Surrogate-model predictions

According to ML-estimated r2SCAN meta-GGA, interstitial I (I_{i}) diffusion in CdTe (-1 charge state) has a migration barrier of 0.92 eV.

At the surrogate HSE06 hybrid DFT level, a complex of a Na atom occupying a Ga lattice site and a Ti atom occupying a Ga lattice site (NaGa–TiGa) in GaN shows a pair binding energy (neutral defects, positive means attraction) of 3.12 eV.

According to surrogate HSE06 hybrid DFT, Ga on P's site next to W on In's site in zinc-blende InP [F-43m] (remark: shallow levels aren't counted) has a (2+/+) level relative to the valence band maximum of 0.19 eV.

At the estimated r2SCAN meta-GGA level, interstitial Au (Au_{i}) diffusion in cuprite Cu2O (+1 charge state) shows a migration barrier of 0.38 eV.

At the estimated r2SCAN meta-GGA level, Ge migration by the interstitial mechanism in SnO2 [P42/mnm] (rutile, charge 0) shows a migration barrier of 0.75 eV.

At the estimated HSE06 hybrid DFT level, a complex of a Ca atom occupying a Hf lattice site and a C interstitial defect (Ca_{Hf}–C_{i}) in ferroelectric orthorhombic HfO2 shows a pair binding energy (Ca_{Hf}^2- + C_{i}^4+ -> (Ca_{Hf}-C_{i})^2+, positive means attraction) of 2.24 eV.

At the ML-estimated HSE06 hybrid DFT level, a complex of a Be atom occupying an Al lattice site and a Cl interstitial defect (Be_{Al}–Cl_{i}) in AlAs (remark: shallow levels aren't counted) shows a (0/2-) level relative to the valence band maximum of 1.73 eV.

At the ML-predicted HSE06 hybrid DFT level, a complex of a B atom occupying a Ge lattice site and the Ge self-interstitial (B_{Ge}–Ge_{i}) in zincblende SiGe (ordered alloy) shows a pair binding energy (Fermi level in the middle of the gap, positive means attraction) of 1.16 eV.

According to ML-HSE06 hybrid DFT, a complex of a substitutional Pd dopant and a substitutional S dopant (PdSi–SSi) in Si has a pair binding energy (neutral defects, positive means attraction) of 1.77 eV.

According to ML-predicted HSE06 hybrid DFT, a complex of a Nb atom occupying a Mo lattice site and a vanadium interstitial defect in 2H-MoS2 has a pair binding energy (neutral defects, positive means attraction) of 1.82 eV.

According to ML-predicted HSE06 hybrid DFT, a complex of the Al self-interstitial and a Mn interstitial defect (Al_{i}–Mn_{i}) in theta-Al2O3 (remark: shallow levels aren't counted) has a (5+/4+) level relative to the valence band maximum of 1.74 eV.

According to ML-estimated HSE06 hybrid DFT, a complex of a Be interstitial defect and the Si self-interstitial (Be_{i}–Si_{i}) in hafnon (HfSiO4) (remark: shallow levels aren't counted) has a (6+/4+) level's depth below the conduction band minimum of 4.33 eV.

At the ML-predicted HSE06 hybrid DFT level, a complex of a K atom occupying a Zr lattice site and a W atom occupying a Zr lattice site (KZr–WZr) in baddeleyite (ZrO2) (remark: shallow levels aren't counted) shows a (2-/3-) level relative to the valence band maximum of 4.21 eV.

At the ML-r2SCAN meta-GGA level, the W–vacancy pair moving on the C sublattice in rocksalt TiC shows a migration barrier of 4.88 eV.

According to ML-predicted HSE06 hybrid DFT, a complex of a C atom occupying an O lattice site and a H interstitial defect (C_{O}–H_{i}) in sinoite (Si2N2O) has a pair binding energy (Fermi level at the valence band maximum, positive means attraction) of -0.41 eV.

According to ML-predicted HSE06 hybrid DFT, a complex of an Al atom occupying a Zn lattice site and a Sr atom occupying a Zn lattice site (AlZn–SrZn) in ZnSe has a pair binding energy (Fermi level in the middle of the gap, positive means attraction) of 0.1 eV.